Output of a DFT surrogate for real and hypothetical materials (not simulated directly):

Task: estimate the ML-r²SCAN+rVV10 with HSE06 band edges result for a Li-for-Zn substitution in tetragonal ZnCd2MgTe4 (space group I-4, tetragonal) (in the growth that favours it most) (remark: further charges may be stable).
Answer: defect formation energy at the valence band maximum (q = -1) 1.2 eV

Task: estimate the ML-DFT (r2SCAN) result for TaPdW2 (space group C2/m).
Answer: constant-volume specific heat (Cv, 298 K) 0.15 J g⁻¹ K⁻¹

Q: What does ML-DFT (r2SCAN) give for CuAlP (space group R-3m)?
A: The elastic tensor component C13 is 56 GPa.

Q: What does ML-HSE06 + SOC give for the Cd0.5Mg0.5S0.9375Te0.0625/Zn0.5Cd0.5S0.125Se0.625Te0.25 heterojunction, (110) orientation, at the in-plane lattice constant of AlP?
A: The estimated band gap E_g of the second layer is 1.2 eV.